# ML estimates for known or invented materials (not first-principles results)

We ran ML-r²SCAN with HSE06 band edges on interstitial H in LuF3 (space group P63/m) (in the growth that favours it most) (remark: further charges may be stable) and found that its E_f(q = +1, EF = E_VBM) is -3.22 eV.
We ran ML-r²SCAN with HSE06 band edges on Si-site P in carborundum (SiC) (space group No. 186) (at the chemical potential limit most favorable to the defect) (remark: further charges may be stable) and found that its E_f(q = +1, EF = E_VBM) is -1.39 eV.
We ran ML-r²SCAN+rVV10 with HSE06 band edges on Mg-site Al in MgGaF5 (space group No. 20) (at the chemical potential limit most favorable to the defect) (remark: further charges may be stable) and found that its E_f(q = +1, EF = E_VBM) is -4.98 eV.
We ran ML-r²SCAN with HSE06 band edges on the H interstitial in calcium dicarbide (CaC2) (space group No. 139) (at the chemical potential limit most favorable to the defect) (remark: further charges may be stable) and found that its E_f(q = +1, EF = E_VBM) is -1.04 eV.
We ran ML-r²SCAN with HSE06 band edges on a Pr monovacancy in PrBiHf2O7 (space group No. 4) (at the chemical potential limit most favorable to the defect) (remark: further charges may be stable) and found that its E_f(q = +1, EF = E_VBM) is 3.88 eV.
When Nb-site Cr in CuNbO3 (space group No. 12) (at the chemical potential limit most favorable to the defect) is calculated with ML-r²SCAN with HSE06 band edges (remark: further charges may be stable), the E_f(q = +1, EF = E_VBM) is 0.22 eV.
When the H interstitial in CuCdAlTe3 (space group No. 8) (at the chemical potential limit most favorable to the defect) is calculated with ML-r²SCAN+rVV10 with HSE06 band edges (remark: further charges may be stable), the E_f(q = +1, EF = E_VBM) is 1.40 eV.
We ran ML-r²SCAN with HSE06 band edges on Al on Zn's site in ZnS (space group F-43m) (in the growth that favours it most) (remark: further charges may be stable) and found that its E_f(q = +1, EF = E_VBM) is -2.04 eV.
When the H interstitial in Bi4Se3S3 (space group No. 26) (at the chemical potential limit most favorable to the defect) is calculated with ML-r²SCAN+rVV10 with HSE06 band edges (remark: further charges may be stable), the E_f(q = +1, EF = E_VBM) is -0.24 eV.
When Se-site F in Dy3CuGeSe7 (space group No. 173) (at the chemical potential limit most favorable to the defect) is calculated with ML-r²SCAN with HSE06 band edges (remark: further charges may be stable), the E_f(q = +1, EF = E_VBM) is 0.58 eV.
We ran ML-r²SCAN with HSE06 band edges on Sn-site Sb in zirconium nickel stannide (ZrNiSn) (space group No. 216) (at the chemical potential limit most favorable to the defect) (remark: further charges may be stable) and found that its E_f(q = +1, EF = E_VBM) is -0.77 eV.
When F on Te's site in InSiTe (space group R-3m) (in the growth that favours it most) is calculated with ML-r²SCAN+rVV10 with HSE06 band edges (remark: further charges may be stable), the E_f(q = +1, EF = E_VBM) is 0.97 eV.
When S-site Cl in TlIn2S3 (space group No. 166) (at the chemical potential limit most favorable to the defect) is calculated with ML-r²SCAN with HSE06 band edges (remark: further charges may be stable), the E_f(q = +1, EF = E_VBM) is -0.41 eV.
We ran ML-r²SCAN with HSE06 band edges on a P monovacancy in tristrontium diphosphide (Sr3P2) (space group No. 206) (at the chemical potential limit most favorable to the defect) (remark: further charges may be stable) and found that its E_f(q = +1, EF = E_VBM) is -0.53 eV.
When Sc-site Zr in Sr2ScInS5 (space group No. 36) (at the chemical potential limit most favorable to the defect) is calculated with ML-r²SCAN with HSE06 band edges (remark: further charges may be stable), the E_f(q = +1, EF = E_VBM) is -1.61 eV.
When Cl on S's site in Li2CdSiS4 (space group Pmn21) (in the growth that favours it most) is calculated with ML-r²SCAN with HSE06 band edges (remark: further charges may be stable), the E_f(q = +1, EF = E_VBM) is -1.20 eV.
We ran ML-r²SCAN+rVV10 with HSE06 band edges on Bi-site Pb in bismuth tetrathiophosphate (BiPS4) (space group No. 73) (at the chemical potential limit most favorable to the defect) (remark: further charges may be stable) and found that its E_f(q = +1, EF = E_VBM) is 0.12 eV.
When Ge-site Si in Be2Ge2As3P (space group No. 5) (at the chemical potential limit most favorable to the defect) is calculated with ML-r²SCAN with HSE06 band edges (remark: further charges may be stable), the E_f(q = +1, EF = E_VBM) is 0.66 eV.
When Mg-site Al in magnesium metagermanate (MgGeO3) (space group No. 63) (at the chemical potential limit most favorable to the defect) is calculated with ML-r²SCAN with HSE06 band edges (remark: further charges may be stable), the E_f(q = +1, EF = E_VBM) is -2.04 eV.
When C-site B in Ga5C3N (space group No. 186) (at the chemical potential limit most favorable to the defect) is calculated with ML-r²SCAN with HSE06 band edges (remark: further charges may be stable), the E_f(q = +1, EF = E_VBM) is 1.13 eV.
We ran ML-r²SCAN with HSE06 band edges on N on O's site in Sr2BiV3O11 (space group P-1) (in the growth that favours it most) (remark: further charges may be stable) and found that its E_f(q = +1, EF = E_VBM) is 1.69 eV.
When O-site N in zinc metagermanate (ZnGeO3) (space group No. 167) (at the chemical potential limit most favorable to the defect) is calculated with ML-r²SCAN with HSE06 band edges (remark: further charges may be stable), the E_f(q = +1, EF = E_VBM) is 1.71 eV.
We ran ML-r²SCAN with HSE06 band edges on O-site N in zirconium orthogermanate (ZrGeO4) (space group No. 88) (at the chemical potential limit most favorable to the defect) (remark: further charges may be stable) and found that its E_f(q = +1, EF = E_VBM) is 1.61 eV.
When Al-site Ti in GdAl3N4 (space group No. 8) (at the chemical potential limit most favorable to the defect) is calculated with ML-r²SCAN with HSE06 band edges (remark: further charges may be stable), the E_f(q = +1, EF = E_VBM) is -1.95 eV.